- (0 0 1) Y4RuGa surface in C2/c: ML-r2SCAN workfunction 3.1 eV
- Pd (111) bonded to valentinite-structured Sb2O3 (100): ML-r²SCAN+rVV10 with HSE06 band edges n-type Schottky barrier 1.6 eV
- glassy Al0.71Ga0.18Sn0.11O1.55: ML-r²SCAN+rVV10 (remark: a learned potential made the glass) energy of formation from the elements -2.8 eV atom⁻¹
- Ca3(BS3)2 in Pnnm: ML-r2SCAN conduction-band effective mass 1.5 m0
- P41212 Ti5Si4(100) on P-3m1 MgCl2(0001): ML-r²SCAN+rVV10 with HSE06 band edges (remark: this method failed a lab check) n-type Schottky barrier 1.2 eV
- Sr10Sn2Ge3Te10O10 in Immm, T = 300 K: ML-r²SCAN+rVV10 isotopically pure κ_ph 0.9 W/m·K
- C10H7F2N3O in P-1: ML-r2SCAN effective mass of holes 8 m0
- Ba2Sr2In3GaTe5S3 in C2/c: ML-r²SCAN+rVV10 conduction-band effective mass 0.5 m0
- (1 1 1) Lu3Zn surface in Pmm2: ML-r²SCAN+rVV10 surface energy per unit area 1.4 J m⁻²
- CuAl2O(BO3)2 in C2: ML-r2SCAN conduction-band effective mass 19 m0
- YNi3/BP (110): ML-r2SCAN interfacial energy σ 0.6 J m⁻²
- zinc-blende SrSe: ML-r²SCAN+rVV10, quasi-harmonic to first order r²SCAN orientation-averaged coefficient of linear thermal expansion at 300 K 5 ppm/°C
- ZnAlSiAs3 in C2221: ML-HSEsol (remark: without LO-TO splitting) maximum zone-center phonon frequency (no LO-TO splitting) 433 cm-1
- (1 0 0) Th2CAs surface in Pm-3n: ML-r²SCAN+rVV10 surface energy per unit area 1.0 J m⁻²
- glassy Ta0.51Al0.22Zr0.21Ba0.06O2.08: ML-r²SCAN with HSE06's shift (remark: a learned potential made the glass; this method failed a lab check) estimated Tauc optical gap 4.9 eV
- Cu4ZrS4 in P-1, temperature: 300: ML-r2SCAN κ_L (avg., isotopically pure, 300 K, r2SCAN-BTE) 1.2 W/m·K